Formula, Symmetry, System, Theory, Remark, Result
HfTi3Si2, C2/m, (100) surface, ML-RPBE, -, DFT (RPBE) adsorption energy for Cl* -2.52 eV
NdTbGaFeO6, P21, -, ML-hybrid DFT (HSE06), -, ε(0) 22.2
CrNbS4, P2/m, -, ML-r²SCAN+rVV10, -, K0 39.2 GPa
GaIrPdSnSr, P1, -, ML-DFT (r2SCAN), -, elastic shear modulus 25.5 GPa
In3KNa2Se12Sn3, I-4, -, ML-r²SCAN+rVV10, -, predicted Eg 1.84 eV
CoO2S2Sr2Zn, P3m1, -, ML-DFT (r2SCAN), without LO-TO splitting, highest-frequency Γ mode without LO–TO splitting 607 cm^-1
(01-15) CNRe3 surface, R-3m, -, ML-DFT-PBEsol, -, surface energy γ 3.37 J/m2
Ti-terminated TiB2(0001) (aluminium diboride structure) with a Co(0001) overlayer, -, -, ML-r²SCAN+rVV10, this method failed a lab check, interfacial cleavage energy 5.24 J/m2
(02-21) Hf2Mn3Mo surface, R-3m, -, an ML model of the study of adsorption in HSE06 (starting from r²SCAN's structures), -, HSE06 ΔE_ads(O) -2.83 eV
amorphous Mo75Ta22Si3, -, -, ML-DFT (r2SCAN), a learned potential made the glass, mass density (ρ) 11.34 g/cc
amorphous Ga0.32Ge0.35Se0.33, -, -, ML-DFT (r2SCAN), a learned potential made the glass, static dielectric constant ε0 16.9
crystalline Hf3TaC4 on HfO2, -, -, ML-DFT (r2SCAN), a learned potential made the glass; this method failed a lab check, effective work function (EWF) 4.08 eV
(10-1) CuLaMgS3 surface, P2_1/m, from the bulk band edges, ML-DFT (r2SCAN), -, IP 4.31 eV
Ru(0001) on SiC(11−20) (4H structure), -, -, ML-r²SCAN+rVV10 with HSE06 band edges, -, n-type barrier height 1.61 eV
"AlAs–Ge0.875Si0.125 heterointerface, pseudomorphic on Si0.75Ge0.25(001)", -, -, ML-HSE06 + spin-orbit coupling, this method failed a lab check, CBO (Si0.125Ge0.875 − AlAs) 0.22 eV
(0001) LiMoN2 surface, P-3m1, -, ML-DFT (r2SCAN), -, vacuum work function 1.92 eV
"ZnSe–In0.125Ga0.875As0.625P0.375 heterointerface, pseudomorphic on GaAs(001)", -, -, ML-HSE06 + spin-orbit coupling, this method failed a lab check, VBO (ZnSe − In0.125Ga0.875As0.625P0.375) -0.76 eV
CuO4Se, P-1, -, ML-PBEsol+U, -, ε(0) 7.6
"In0.1875Al0.8125P0.8125Sb0.1875–GaAs heterointerface, pseudomorphic on InAs(110)", -, -, ML-HSE06 + spin-orbit coupling, this method failed a lab check, CBO (GaAs − In0.1875Al0.8125P0.8125Sb0.1875) -0.65 eV
C2Sc3Y, Pmm2, -, ML-DFT (r2SCAN), -, plasma energy ħω_p 2.14 eV
rhombohedral YI3(0001) covered by antifluorite Mg2Si(111), -, -, ML-r²SCAN+rVV10 with HSE06 band edges, -, VBO (Mg2Si − YI3) 2.89 eV
Nb3OsW, R-3m, -, ML-DFT (r2SCAN), -, elastic shear modulus 113 GPa
AgCs6Na2Nb3S12, R-3m, -, ML-DFT (r2SCAN), -, K0 18.0 GPa
amorphous Sn0.14Se0.59S0.27, -, -, ML-r²SCAN+rVV10, a learned potential made the glass, mass density (ρ) 3.91 g/cc